Surrogate-model predictions

Compound  Space group  Case  Method  Remark  Result
C-type Sc2O3  -  interstitial H with substitutional Fe on the Sc site as its nearest neighbour  ML-HSE06  -  binding energy for Fe_Sc(0) + H_i(+1) → Fe_Sc–H_i(+1) 0.18 eV
hexagonal La2O3  P-3m1  nearest-neighbor pair of F in place of one O atom and an Ag_La substitution  ML-predicted HSE06  shallow levels aren't counted  transition level above valence band (0/-1) 1.08 eV
CuAu-I ordered InGaAs2  -  nearest-neighbour pair of an extra Co atom between lattice sites and the Li-on-In substitution, an ordered alloy  ML-predicted HSE06  -  binding energy (Fermi level at the conduction band's bottom) 1.06 eV
monoclinic HfO2  -  nearest-neighbor pair of an In_Hf substitution and As replacing a Hf atom  ML-predicted HSE06  shallow levels aren't counted  +1/0 level, VBM-referenced 0.5 eV
zinc-blende GaP  F-43m  Ba on Ga's site next to F on P's site  ML-HSE06  -  binding energy of the -1 complex 1.83 eV
alpha-Al2O3  R-3c  H_i interstitial beside a Fe_Al substitution  ML-HSE06  -  defect-pair binding energy for Fe_Al(+1) + H_i(+1) → Fe_Al–H_i(+2) -0.21 eV
wurtzite AlN  -  Ti substituting for Al and Fe occupying one Al site side by side  ML-predicted HSE06  -  pair binding energy for a Fermi level at the valence band's top -0.37 eV
4H-SiC  -  Sb on the Si site beside O replacing a C atom  surrogate HSE06  -  charge-conserving binding energy for O_C(+1) + Sb_Si(+1) → O_C–Sb_Si(+2) 0.32 eV
wurtzite ZnO  -  B on Zn's site next to Cl on O's site  ML-estimated HSE06  -  binding energy (attraction positive) for B_Zn(+1) + Cl_O(+1) → B_Zn–Cl_O(+2) -0.3 eV
β-Ga2O3  -  vacancy-mediated Mn_Ga (V_Ga partner) carrying total charge -3  surrogate HSE06  -  migration barrier 2.02 eV
rutile SnO2  -  Co on interstitial sites [+1]  ML-estimated r2SCAN  -  energy barrier for diffusion (excluding formation) 0.5 eV
α-BeO  -  P_Be-Cl_i pair  ML-HSE06  shallow levels aren't counted  transition level above valence band (-2/-4) 8.6 eV